Cu2MgGeO5 (P21/c, monoclinic)
functional: ML-r²SCAN+U
shear modulus: 56 GPa